Estimated by a model fitted to DFT

Os(0001) on top of Ti-terminated Ti5Si3(10−11) | surrogate r2SCAN+rVV10 (remark: this method has passed no lab check, and failed one on pairs that react) | ideal work of separation (W_sep): 4.67 J/m2
TiN(100)/Ni3S2(10-11) interface | surrogate r2SCAN+rVV10 | separation work: 1.3 J/m2